Machine-learning estimates, not calculations

a film of orthorhombic NiGe(001) on cubic LaTe(100) was studied in estimated r²SCAN+rVV10, where its work of separation equals 1.6 J/m².
Within estimated r²SCAN+rVV10, a film of tetragonal TiH2(112) on rhombohedral NiS(11-20) is found to have a work of separation of 1.9 J/m².
Within estimated r²SCAN+rVV10, a film of hexagonal CuScO2(11-20) on orthorhombic CaSnO3(010) is found to have a work of separation of 1.8 J/m².
a film of tetragonal Ti5Se4(100) on rhombohedral IrF3(01-12) was studied in estimated r²SCAN+rVV10 (remark: this method failed a lab check: work of separation), where its work of separation equals 1.5 J/m².